N3H (hydrazoic acid) (Cc), S substituting for N (SN) by ML-r²SCAN with HSE06 band edges (remark: further charges may be stable) → (+/0) charge transition level above the VBM 2.27 eV
intermetallic Sc5CoBi2 (Pbam) by ML-r2SCAN → formation energy from the elements -0.54 eV atom⁻¹
MgNb2O6(100) [Pbcn]/La2O3(0001) [P-3m1] interface, lattice match 2 by ML-r²SCAN+rVV10 (remark: this method failed a lab check) → work of separation 1.30 J m⁻²
platinum tin selenide (PtSnSe) (Pca2_1), Cl substituting for Se (ClSe), in the growth environment that most promotes this defect by ML-r²SCAN with HSE06 band edges (remark: further charges may be stable) → E_form (EF at midgap) 0.41 eV
K2BaSiTe4 (I-42m) by ML-r²SCAN+rVV10 → G 11.3 GPa
HoP5O14 (C2/c) by ML-HSE06 → high-frequency dielectric constant ε∞ 2.52
amorphous Sb92Ta8 oxide by an ML model of a learned potential → density ρ 4.62 g/cc
1L SnS2 supported on ZrC(100) by ML-r²SCAN+rVV10 with HSE06 band edges (remark: this method failed a lab check) → ΦBn 0.14 eV